I4/mmm OsAl₂ (001) on a P6₃/mmc WS₂ (0001) substrate | ML-r2SCAN+rVV10 with HSE06 band edges | valence band step from WS₂ to OsAl₂: 0.5 eV
Fm3̄m SrS (100) on a R3̄ MgPSe₃ (0001) substrate | ML-r2SCAN+rVV10 with HSE06 band edges | valence band step from MgPSe₃ to SrS: 1.4 eV
Fm3̄m K₂O (110) on a Pnma SrGd₂O₄ (001) substrate | ML-r2SCAN+rVV10 with HSE06 band edges (remark: 4f levels left out) | valence band step from SrGd₂O₄ to K₂O: 1.1 eV
P4₂/nmc ZrO₂ (001) on a P6₃/mmc LaSeF (101̄0) substrate, fit 2 | ML-r2SCAN+rVV10 with HSE06 band edges | valence band step from LaSeF to ZrO₂: -2.8 eV